compound & space group & case & method & VBM depth below vacuum [eV] \\
\hline
monoclinic Mg2Nb2O7(021) surface & No. 12 & from the bulk band edges & ML-HSE06 & 9.39 \\
rhombohedral ZrCdO3(01-12) surface & No. 148 & from the bulk band edges & ML-r²SCAN & 6.19 \\
triclinic MgSn2F6(011) surface & No. 2 & from the bulk band edges & ML-HSE06 & 6.91 \\
hexagonal Sr4Nb2O9(0001) surface & No. 176 & from the bulk band edges & ML-r²SCAN & 3.83 \\